Estimated by a model fitted to DFT

crystal; space group; case; theory; remark; result
α-Al2O3; -; C at an O site paired with a F atom at an interstitial site; ML-HSE06; -; neutral-state association energy 3.21 eV
4H-SiC; P63mc; complex of the Mn-on-Si substitution and an extra N atom between lattice sites at nearest-neighbour separation; ML-predicted HSE06; -; equilibrium binding energy at the conduction band's bottom 0.57 eV
monoclinic HfO2; -; O vacancy beside a P_O substitution; surrogate HSE06; shallow levels aren't counted; transition level above valence band (-2/-3) 5.67 eV
monoclinic ZrO2; -; nearest-neighbor pair of substitutional W on the Zr sublattice and a Se atom occupying an O site; surrogate HSE06; -; binding energy (positive if they attract) (Fermi level at the conduction band's bottom) 0.9 eV
wurtzite GaN; P63mc; interstitial Li next to interstitial vanadium (V, which isn't a vacancy); ML-HSE06; shallow levels aren't counted; transition level above valence band (+1/0) 3.1 eV
zinc-blende GaAs; -; substitutional Ge on the Ga sublattice paired with Zn on the Ga site; surrogate HSE06; -; binding energy in the neutral charge state 1.64 eV
diamond cubic Si; Fd-3m; interstitial Co next to interstitial N; ML-estimated HSE06; shallow levels aren't counted; +1/0 ionization level above the VBM 0.19 eV